Surrogate-model predictions

estimated HSE06 predicts that a nearest-neighbor pair of La replacing a Be atom and Hf in place of one Be atom in wurtzite BeO has a pair binding energy at total charge -3 of 1.21 eV.
estimated HSE06 gives Al at a Si site paired with In in place of one Si atom in β-Si3N4 in P63/m a neutral-state association energy of 0.37 eV.
estimated HSE06 gives the nearest-neighbour configuration of the As_N substitutional defect and substitutional Nb on the Ga site in alpha-GaN an association energy for As_N(0) + Nb_Ga(+1) → As_N–Nb_Ga(+1) of 0.36 eV.
ML-HSE06 predicts that Be on Si's site next to a vacancy of O in low quartz (SiO2) has a binding energy (positive if they attract) (Be_Si(-1) + v_O(+2) → Be_Si–v_O(+1)) of 4.19 eV.
estimated HSE06 predicts that I on O's site next to Sn on Hf's site in polar orthorhombic HfO2 has a binding energy for E_F pinned at the host's own trapped hole's level of 0.33 eV.
ML-estimated HSE06 predicts that a nearest-neighbor pair of a Mn interstitial and N at a S site in bulk 2H-MoS2 has a binding energy associated with N_S(-1) + Mn_i(+1) → N_S–Mn_i(0) of 1.13 eV.
estimated HSE06 gives the 1NN complex of a single Hf atom replacing B with the Be interstitial in h-BN in P63/mmc a binding energy (positive if they attract) (Fermi level at the conduction band's bottom) of 1.55 eV.
ML-HSE06 gives substitutional S on the Si site next to a single K atom replacing Ge in SiGe, ordered as zinc blende (the real alloy is random) a binding energy with pair and constituents neutral of 2.51 eV.